These calculated values have been blurred a little, so none is exact

{"formula": "wurtzite GaN", "case": "iron on the gallium site next to a S_N substitution", "xc": "approximate HSE06", "+1/0 level relative to the VBM [eV]": 1.81}
{"formula": "ferroelectric orthorhombic HfO2", "case": "Al on the Hf site next to a H interstitial", "xc": "approximate HSE06", "+1/0 charge-state transition energy above the VBM [eV]": 0.8}
{"formula": "4H-SiC", "sg": "P63mc", "case": "Cl substituting for C and B occupying one Si site on neighbouring sites", "xc": "approximate HSE06", "binding energy of the -1 complex [eV]": 2.02}
{"formula": "α-Al2O3", "case": "interstitial Ta carrying total charge +5", "xc": "approximate r2SCAN", "remark": "1 of the search's elastic bands or relaxations gave no result, which could hide a lower path; In r2SCAN a form with the displaced host atom further from the guest, or the host further rearranged, lies up to 0.3 eV below the lowest compact form", "long-range migration barrier (along [0 0 1]) [eV]": 5.28}